Approximate values from a learned model for materials that may not exist.

ML-r2SCAN+rVV10 with HSE06 band edges gives 1L BiOCl contacted by Nb(100) (remark: this method failed a lab check) a Φ_Bn of -0.59 eV. ML-r2SCAN meta-GGA predicts that Y₂CoRhSc₂Cr₂ in No. 115 has a B_0 of 80 GPa.